Estimates from a network trained on simulations.

Pr<sub>2</sub>HoMnO<sub>6</sub> (space group C2)
functional: ML-r²SCAN
remark: without LO-TO splitting
top optical phonon: 643 cm⁻¹

Y<sub>3</sub>IrO<sub>7</sub> (space group C222<sub>1</sub>)
functional: ML-r²SCAN
hole mass: 3.22 m_e

C<sub>14</sub>H<sub>13</sub>NO<sub>6</sub> (space group P-1)
functional: ML-r2SCAN+rVV10
bulk modulus: 15.5 GPa

Au<sub>3</sub>Bi<sub>5</sub>Sb (space group P31m)
functional: ML-r2SCAN+D4
shear modulus: 14.7 GPa

Pt<sub>11</sub>In<sub>5</sub> (space group P2/m)
functional: ML-r²SCAN
plasma frequency: 3.10 eV

Ag<sub>2</sub>CuSeO<sub>4</sub> (space group P-1)
functional: ML-r2SCAN+rVV10
shear modulus: 16.1 GPa

junction between β-Al<sub>0.5</sub>In<sub>0.25</sub>Ga<sub>1.25</sub>O<sub>3</sub> and β-Ga<sub>1.25</sub>Al<sub>0.75</sub>O<sub>3</sub>, pseudomorphic on β-In<sub>0.25</sub>Ga<sub>1.75</sub>O<sub>3</sub>(−201)
functional: an ML model of a dielectric-dependent hybrid + spin-orbit coupling
remark: this method failed a lab check
electron barrier from the first layer into the second: 0.25 eV

Au5Ru6Mo (space group Immm)
functional: ML-r²SCAN
plasma frequency: 4.20 eV

amorphous Zr-Mg-Ta-O (cation ratio Zr:Mg:Ta = 45:37:18)
functional: ML-r²SCAN
remark: a learned potential made the glass
static dielectric constant: 19.2

InTa<sub>2</sub>Se (space group P2<sub>1</sub>/m)
functional: ML-r2SCAN+rVV10
shear modulus: 41.4 GPa

P63/mmc NiSb(0001) on P-6m2 WN(10-10)
functional: ML-r2SCAN+rVV10
remark: this method failed a lab check
work of separation: 2.53 J/m²

YBi2O6 (space group I4/mmm)
functional: ML-PBEsol
resistivity at 300 K: 37.2 μΩ cm

Sr4HfZr3Pa6Nb2O32 (space group P-1)
functional: ML-r2SCAN+rVV10, without spin-orbit coupling, over all directions
mean electron mass: 18.7 electron masses

La<sub>2</sub>Pd<sub>2</sub>Ag (space group P4/mbm)
functional: ML-r²SCAN
plasma frequency: 3.52 eV

Be<sub>2</sub>SiS<sub>2</sub>Br<sub>4</sub> (space group Ibam)
functional: ML-r²SCAN
mean electron mass: 1.28 electron masses

Y6BiSe4 (space group Cmcm)
functional: ML-PBEsol
bulk modulus: 76 GPa

amorphous S-Ge-Se-Sb (36 at.% Ge, 20 at.% Se and 2 at.% Sb, balance S)
functional: ML-r2SCAN+D3
remark: a learned potential made the glass
formation energy: -0.22 eV/atom

4H SiC (11-20) with a P-31m PbSb<sub>2</sub>O<sub>6</sub> (11-20) overlayer
functional: ML-r2SCAN+rVV10 with HSE06 band edges
valence offset (film less substrate): -1.17 eV

indium phosphide (space group P6<sub>3</sub>mc), (10-10) surface
functional: ML-r²SCAN
ionization potential: 5.37 eV

HfNbNi<sub>2</sub> (space group P4/mmm)
functional: ML-r²SCAN
predicted band gap: 0.00 eV

CoNiPd<sub>3</sub>Pt (space group Fmmm), (001) surface
functional: ML-r²SCAN
adsorption energy of H by r2SCAN: -0.50 eV

RbTl<sub>2</sub>PaS<sub>4</sub> (space group Pbcn)
functional: ML-r2SCAN+rVV10
mean electron mass: 6.6 electron masses

amorphous P<sub>24.2</sub>Ta<sub>7.7</sub>O<sub>45</sub>N<sub>23.2</sub>
functional: ML-r2SCAN+rVV10
remark: a learned potential made the glass
formation energy: -1.97 eV/atom

CoPt6Sn (space group P4/mmm)
functional: ML-r²SCAN
shear modulus: 73 GPa